ML estimates for real and hypothetical materials

Crystal, Space group, Method, Valence-band spin-splitting energy [meV]
KAuF6, R-3m, ML-r²SCAN with spin–orbit coupling, 0.0